Calculated results with some random noise added

cubic diamond (C), Sn on the C sublattice directly beside the S_C substitutional defect by approximate HSE06 (remark: S_C–Sn_C(-1) has rearranged away from the named sites; the host may rearrange around S_C–Sn_C(-1); S_C–Sn_C(-1) may not be converged) -> binding energy (positive if they attract) (S_C(-1) + Sn_C(0) → S_C–Sn_C(-1)) 1.77 eV
monoclinic HfO2 (space group P21/c), Zr occupying one Hf site as a nearest neighbour of a single S atom replacing O by approximate HSE06 (remark: S_O–Zr_Hf(+6) has rearranged away from the named sites; S_O–Zr_Hf(+6) may not be converged) -> +6/+4 thermodynamic level (from VBM) 0.72 eV
zinc-blende ZnSe, one Li atom in place of a host Zn atom next to a single Se vacancy by approximate HSE06 -> binding energy of the +1 complex 0.4 eV
HfZrO4 (space group Pc), La on Zr's site next to Sc on Hf's site, an ordered alloy by approximate HSE06 -> defect-pair binding energy for La_Zr(0) + Sc_Hf(0) → La_Zr–Sc_Hf(0) 0.88 eV
θ-Al2O3, F_O substitutional defect immediately neighbouring one Ga atom in place of a host Al atom by approximate HSE06 -> energy of the +1/-1 transition above the valence band top 5.42 eV
wurtzite ZnO, Ag on the Zn site paired with N in place of one O atom by approximate HSE06 -> binding energy of the complex formed via Ag_Zn(0) + N_O(0) → Ag_Zn–N_O(0) 0.85 eV
alpha-quartz GeO2 (space group P3121), S on O's site by approximate HSE06 (remark: the host may rearrange around S_O(+2)) -> transition level above valence band (+2/+1) 1.14 eV
hafnon, HfSiO4, Si_Hf-V_O pair by approximate HSE06 -> transition level below conduction band (-1/-2) 1.95 eV
MgO (space group Fm-3m), N on O's site next to a vacancy of Mg by approximate HSE06 (remark: N_O–v_Mg(+5) may not be converged; N_O–v_Mg can rearrange into a lower defect; N_O(+4) may not be converged) -> binding energy (positive if they attract) (N_O(+4) + v_Mg(+1) → N_O–v_Mg(+5)) 5.54 eV
c-Si, H_i defect in the first coordination shell of substitutional Ge on the Si site by approximate HSE06 -> +1/-1 ionization level above the VBM 0.45 eV
crystalline InGaZnO4, with Ga and Zn ordered in rows, Ag on interstitial sites [+2], unpaired electrons: 1 by approximate HSE06 (remark: In r2SCAN a form with the displaced host atom further from the guest, or the host further rearranged, lies up to 0.2 eV below the lowest compact form) -> migration enthalpy (along [0 1 0]) 1.05 eV
SiO2 (space group P3221), interstitial Ca atom carrying total charge +2, α-quartz by approximate r2SCAN -> rate-limiting migration barrier (along [0 0 1]) 0.72 eV
bulk 2H-WS2, carbon at a sulfur site paired with a hydrogen atom at an interstitial site by approximate HSE06 -> binding energy (positive if they attract) (Fermi level at the valence band's top) 2.73 eV
tetragonal SrTiO3, As in interstitial configuration in charge state +3 by approximate HSE06 (remark: At the highest saddle the closed shell isn't the lowest electronic state) -> migration barrier (in all three dimensions) 1.69 eV
3C-SiC, N on C's site next to a vacancy of Si by approximate HSE06 (remark: v_Si can rearrange into a lower defect) -> charge-neutral pair binding energy 2.89 eV
wurtzite GaN, nearest-neighbour configuration of Ca on the Ga sublattice and Al on the Ga sublattice by approximate HSE06 -> charge-neutral pair binding energy 0.1 eV
wurtzite AlN, Ga on Al's site next to Si on Al's site by approximate HSE06 -> binding energy when E_F lies at the conduction band's bottom -0.08 eV
hexagonal BN, 1NN complex of N occupying one B site with C on the B sublattice by approximate HSE06 -> binding energy associated with C_B(0) + N_B(0) → C_B–N_B(0) 0.6 eV
zircon, ZrSiO4, V_O vacancy by approximate HSE06 -> energy of the 0/-1 transition below the conduction band bottom 0.53 eV
zinc-blende GaP (space group F-43m), one S atom in place of a host P atom with Te substituting for P as its nearest neighbour by approximate HSE06 (remark: the host may rearrange around S_P–Te_P(0)) -> reaction energy gain for S_P(+1) + Te_P(+1) + 2 e⁻ → S_P–Te_P(0) 0.77 eV
Y2O3, +2 state of interstitial Mo, bixbyite, unpaired electrons: 2 by approximate HSE06 (remark: If the spin changes on the way, to 4 unpaired electrons, the barrier in r2SCAN could be as low as 2.21 eV; If the spin changes on the way, to 4 unpaired electrons, the barrier in HSE06 could be as low as 2.28 eV) -> migration barrier (in all three dimensions) 2.89 eV
β-Ga2O3, nearest-neighbor pair of a H atom at an interstitial site and a Sn atom occupying a Ga site by approximate HSE06 -> defect-pair binding energy for Sn_Ga(+1) + H_i(+1) + 2 e⁻ → Sn_Ga–H_i(0) 0.14 eV
β-Si3N4, C at a site normally held by Si and a vacancy left by a missing N atom on neighbouring sites by approximate HSE06 (remark: C_Si–v_N can rearrange into a lower defect) -> binding energy (positive if they attract) (C_Si(-1) + v_N(-1) → C_Si–v_N(-2)) 1.85 eV
bulk 2H-MoS2, first-neighbour pair formed by one H atom in an interstitial position and substitutional F on the S site by approximate HSE06 -> binding energy in the neutral charge state 1.14 eV
CuAu-I ordered InGaAs2 (space group P-4m2), Si substituting for Ga and a single As vacancy side by side, an ordered alloy by approximate HSE06 -> +2/+1 ionization level above the VBM 0.11 eV
zinc-blende ZnS (space group F-43m), V_S vacancy paired with the Zn vacancy by approximate HSE06 -> binding energy (positive if they attract) (Fermi level at the conduction band's bottom) 0.25 eV
2H-WSe2, complex of a P atom occupying a Se site and a Ta_W substitution by approximate HSE06 -> 0/-1 ionization level above the VBM -0.17 eV
cubic Sc2O3, complex of Si at a Sc site and a vacancy on the O site by approximate HSE06 -> binding energy (positive if they attract) (Si_Sc(+1) + v_O(0) → Si_Sc–v_O(+1)) 0.75 eV
bixbyite In2O3, Hf on In moving with a neighbouring V_In [-2] by approximate r2SCAN -> energy barrier for diffusion (excluding formation) (in all three dimensions) 2.83 eV
Ru (space group P63/mmc), magnesium hopping via vacancies, hcp, on Ru's site, paired with a vacancy of Ru by approximate r2SCAN -> rate-limiting migration barrier (in all three dimensions) 1.96 eV